Surrogate-model predictions

## Cu(111) on an orthorhombic perovskite-structured LaScO3(001) substrate
ML-r2SCAN+rVV10 results
remark: this method failed a lab check: a work of adhesion's change between two substrates
ideal work of separation (W_sep): 1.21 J/m^2